These calculated values have been blurred a little, so none is exact

Within approximate HSE06, Ti occupying one Hf site directly beside O at an interstitial site in monoclinic HfO2 (P21/c) is found to have a binding energy for Ti_Hf(-1) + O_i(-2) → Ti_Hf–O_i(-3) of -0.05 eV.

Within approximate HSE06, substitutional F on the O site paired with N at a site normally held by O at nearest-neighbour distance in α-Al2O3 is found to have a binding energy in the neutral charge state of 5.86 eV.

A complex of a chlorine atom occupying an oxygen site and fluorine on the oxygen site in β-Ga2O3 was studied in approximate HSE06, where its binding energy with pair and constituents neutral equals -0.32 eV.

Within approximate HSE06, P on Si's site next to interstitial H in ZrSiO4 (I41/amd) is found to have a fixed-charge binding energy (q = +2) of -0.55 eV.

Interstitial Li in the first coordination shell of Au on the Si sublattice in diamond cubic Si was studied in approximate HSE06, where its reaction energy gain for Au_Si(0) + Li_i(+1) → Au_Si–Li_i(+1) equals 0.35 eV.

Within approximate HSE06, a nearest-neighbor pair of a Cu_i interstitial and an Al atom occupying a Si site in alpha-quartz SiO2 is found to have a binding energy at E_F = the valence band's top of 1.35 eV.

The 1NN complex of the Ca-on-Y substitution with the Zr_Y substitutional defect in bixbyite Y2O3 was studied in approximate HSE06, where its binding energy when E_F lies at mid-gap equals 0.66 eV.

Within approximate HSE06, a nearest-neighbor pair of Si on the Ga site and As replacing a N atom in wurtzite GaN (P63mc) is found to have an association energy for As_N(0) + Si_Ga(+1) → As_N–Si_Ga(+1) of -0.45 eV.